Compound & Theory & Remark & Effective work function (EWF) [eV] \\
\hline
crystalline TaGaN$_2$/HfSiO$_4$ stack & ML-r2SCAN & a learned potential made the glass; this method failed a lab check & 4.51 \\
Fe$_3$Tl/Al$_2$O$_3$ stack & ML-r2SCAN & a learned potential made the glass; this method failed a lab check & 4.23 \\
crystalline W3HfN4 on amorphous Al2O3 with 7 O/nm² between them & ML-r2SCAN & a learned potential made the glass; this method failed a lab check & 5.37 \\
BaTl/HfSiO$_4$ stack & ML-r2SCAN & a learned potential made the glass; this method failed a lab check & 3.64 \\
AlCu/Al$_2$O$_3$ stack, with 2 O/nm² at the interface & ML-r2SCAN & a learned potential made the glass; this method failed a lab check & 3.95 \\
Si3Ru on amorphous ZrO2 & ML-r2SCAN & a learned potential made the glass; this method failed a lab check & 3.87 \\
MgNb on amorphous Al2O3 & ML-r2SCAN & a learned potential made the glass; this method failed a lab check & 3.42 \\
crystalline HfSc/HfO$_2$ stack, with 7 O/nm² at the interface & ML-r2SCAN & a learned potential made the glass; this method failed a lab check & 3.39 \\
BiTa/SiO$_2$ stack & ML-r2SCAN & a learned potential made the glass; this method failed a lab check & 4.10 \\
V on amorphous HfSiO4 & ML-r2SCAN & a learned potential made the glass; this method failed a lab check & 4.08 \\
BaZr/ZrO$_2$ stack & ML-r2SCAN & a learned potential made the glass; this method failed a lab check & 3.56 \\
TiZn on amorphous SiO2 & ML-r2SCAN & a learned potential made the glass; this method failed a lab check & 3.97 \\
crystalline Os3Mg on amorphous HfO2 & ML-r2SCAN & a learned potential made the glass; this method failed a lab check & 4.20 \\
Mg3Al on amorphous Al2O3 with 2 O/nm² between them & ML-r2SCAN & a learned potential made the glass; this method failed a lab check & 3.34 \\
largely disordered Zn$_3$Pt/Al$_2$O$_3$ stack, with 4.5 O/nm² at the interface & ML-r2SCAN & a learned potential made the glass; this method failed a lab check & 4.99 \\
Ag/SiO$_2$ stack & ML-r2SCAN & a learned potential made the glass; this method failed a lab check & 3.95 \\
Ba$_3$Au/HfSiO$_4$ stack, with 4.5 O/nm² at the interface & ML-r2SCAN & a learned potential made the glass; this method failed a lab check & 3.66 \\
HfCo on amorphous SiO2 & ML-r2SCAN & a learned potential made the glass; this method failed a lab check & 3.70 \\
AlOs on amorphous ZrO2 & ML-r2SCAN & a learned potential made the glass; this method failed a lab check & 3.88 \\
Nb$_3$Mg/ZrO$_2$ stack & ML-r2SCAN & a learned potential made the glass; this method failed a lab check & 3.61 \\
crystalline Ta$_3$Ni/HfSiO$_4$ stack & ML-r2SCAN & a learned potential made the glass; this method failed a lab check & 4.16 \\
AlPd on amorphous ZrO2 & ML-r2SCAN & a learned potential made the glass; this method failed a lab check & 3.93 \\
crystalline Zr3Pt on amorphous ZrO2 with 2 O/nm² between them & ML-r2SCAN & a learned potential made the glass; this method failed a lab check & 3.57 \\
Zn$_3$Hf/Al$_2$O$_3$ stack & ML-r2SCAN & a learned potential made the glass; this method failed a lab check & 3.79 \\